Machine-learning estimates, not calculations

Formula  Theory  Remark  Work of interfacial separation per unit area [J/m^2]
Ni(111) on B-terminated CuAl2-type Ta2B(001)  estimated r2SCAN+rVV10  this method has passed no lab check, and failed one on pairs that react  4.76